Surrogate-model predictions

* LiGa(110)/Ni3Se2(01-12) junction: surrogate r2SCAN+rVV10 work of separation 1.66 J/m²
* TiO2(001) (brookite type)/Cu3Au(111) interface: surrogate r2SCAN+rVV10 (remark: this method failed a lab check: a work of adhesion's change between two substrates) work of separation 1.03 J/m²
* NbTe4(110)/CaF2(110) junction: surrogate r2SCAN+rVV10 (remark: this method failed a lab check: work of separation) work of separation 0.2 J/m²
* Zr9S2(001)/Mo5Si3(100) junction: surrogate r2SCAN+rVV10 work of separation 4.1 J/m²
* Ta2B(001)/AgGaS2(101) junction: surrogate r2SCAN+rVV10 (remark: this method failed a lab check: work of separation) work of separation 3.03 J/m²
* Cmcm ScGe2(021) on F-43m BeTe(110): surrogate r2SCAN+rVV10 (remark: this method failed a lab check: work of separation) work of separation 1.06 J/m²
* Ra(110)/BaWO4(112) junction: surrogate r2SCAN+rVV10 (remark: this method failed a lab check: work of separation) work of separation 0.64 J/m²
* Ba2NF(01-12)/TlInSe2(100) junction: surrogate r2SCAN+rVV10 work of separation 0.43 J/m²
* calcite-type CaCO3(10−14)/Mg(0001) interface: surrogate r2SCAN+rVV10 (remark: this method failed a lab check: a work of adhesion's change between two substrates) work of separation 0.46 J/m²
* tugarinovite-type WO2(100)/Ta(110) interface: surrogate r2SCAN+rVV10 (remark: this method has passed no lab check, and failed one on pairs that react) work of separation 3.32 J/m²
* P6/mmm LaZn5(10-10) on Fm-3m VN(100): surrogate r2SCAN+rVV10 work of separation 1.7 J/m²
* Nb(110) on TaB(101) (CrB structure): surrogate r2SCAN+rVV10 (remark: this method has passed no lab check, and failed one on pairs that react) work of separation 4.57 J/m²
* P-3m1 Ta2C(10-10) on Pm-3m FeCo(110): surrogate r2SCAN+rVV10 work of separation 5.25 J/m²
* Pm-3m TmAu(110) on Fd-3m Ca2Ta2O7(110): surrogate r2SCAN+rVV10 (remark: this method failed a lab check: work of separation) work of separation 1.42 J/m²
* La2O2S(01-11)/Se(10-10) junction: surrogate r2SCAN+rVV10 work of separation 0.41 J/m²
* AgMg(110) on InTaO4(010) (wolframite structure): surrogate r2SCAN+rVV10 (remark: this method failed a lab check: a work of adhesion's change between two substrates) work of separation 1.77 J/m²
* Fd-3m MgSc2S4(100) on Fm-3m KF(100): surrogate r2SCAN+rVV10 work of separation 0.36 J/m²
* F-43m ZnS(110) on I4/mmm Sr3Ti2O7(001): surrogate r2SCAN+rVV10 work of separation 0.46 J/m²
* Hf3Si2(110)/ZnP2(001) junction: surrogate r2SCAN+rVV10 (remark: this method failed a lab check: work of separation) work of separation 2.87 J/m²
* ZrS2(0001)/BaTiSi3O9(0001) junction: surrogate r2SCAN+rVV10 work of separation 0.59 J/m²
* P63/mmc Zn(0001) on P312 SrGeTeO6(11-20): surrogate r2SCAN+rVV10 (remark: this method failed a lab check: work of separation) work of separation 1.51 J/m²
* CaZn2As2(0001)/BeSe(110) junction: surrogate r2SCAN+rVV10 work of separation 0.42 J/m²
* NbRu(110)/CaSe(100) junction: surrogate r2SCAN+rVV10 (remark: this method failed a lab check: work of separation) work of separation 1.55 J/m²
* CdSnAs2(101)/NbRuSb(110) junction: surrogate r2SCAN+rVV10 work of separation 1.81 J/m²
* CdO(100)/CaF2(111) junction: surrogate r2SCAN+rVV10 work of separation 0.6 J/m²
* I41/amd MoB(001) on Pm-3m BaNbO3(100): surrogate r2SCAN+rVV10 work of separation 2.19 J/m²
* C2/c Pd5B2(100) on Fm-3m Au(110): surrogate r2SCAN+rVV10 work of separation 2.69 J/m²
* cubic TaN(100)/NbO(100) junction: surrogate r2SCAN+rVV10 work of separation 4.11 J/m²
* P6/mmm TaB2(10-12) on Im-3m Mo(100): surrogate r2SCAN+rVV10 work of separation 5.83 J/m²
* Mo3Ge(110)/AgCoO2(0001) junction: surrogate r2SCAN+rVV10 (remark: this method failed a lab check: work of separation) work of separation 3.06 J/m²
* Pbcn AlTaO4(010) on Fm-3m BaSe(100): surrogate r2SCAN+rVV10 work of separation 1.37 J/m²
* PtSi(101)/GaGeTe(0001) junction: surrogate r2SCAN+rVV10 (remark: this method failed a lab check: work of separation) work of separation 0.62 J/m²